These calculated values have been blurred a little, so none is exact.

The approximate r2SCAN+rVV10 ideal work of separation (W_sep) for Y₂SiO₅ (101̄) (C2/c) on CuI (101̄0) (P6₃mc) is about 0.3 J/m^2.
We report the approximate r2SCAN with HSE06 band edges ΦBn for the GaAs (001)/IrSn interface (remark: this method failed its lab check) as 1.0 eV.
Within the approximate r2SCAN meta-GGA approximation, the max. ETS over solute jumps for V_Se-mediated S_Se diffusion in ZnSe (zinc selenide) (F4̄3m, No. 216, zinc-blende, q=+2) takes the value about 1.85 eV.
Applied to Hf incorporated on the Al sublattice next to Y incorporated on the Al sublattice in corundum (Al₂O₃), approximate HSE06 hybrid DFT gives the binding energy Eb (neutral pair from neutral constituents, > 0 is attractive) as about 0.60 eV.
According to approximate PBE0, the metastable charge-state transition level (1+/0) referenced to the VBM for Hf incorporated on the Al sublattice next to an Al-site vacancy in rhombohedral perovskite LaAlO₃ (remark: the host may rearrange around Hf_Al–v_Al(+1)) equals 1.6 eV.
For reference, the approximate r2SCAN with HSE06 band edges ΦBp for the BeTe (001)/Re interface (remark: this method failed a lab check: a barrier's change between two contacts on one III–V crystal; this method failed a lab check: a barrier's change between two nitrides or other such compounds on Si or Ge) is about 0.35 eV.
